# ML estimates for real and hypothetical materials (not first-principles results)

Within ML-r²SCAN, GeO₆Sc₂Zn in R3 is found to have a hole effective mass mh* of 3 m_e. ordered Cd₀.₅Zn₀.₅S in P4̄m2 was studied in ML-r2SCAN+rVV10, where its hole effective mass mh* equals 0.8 m_e. Within ML-r2SCAN+rVV10, CaO₂Pb₂Te in P2₁/m is found to have a hole effective mass mh* of 0.6 m_e. Within ML-r2SCAN+rVV10, CdLiRbSe₂ in I4̄m2 is found to have a hole effective mass mh* of 1.0 m_e.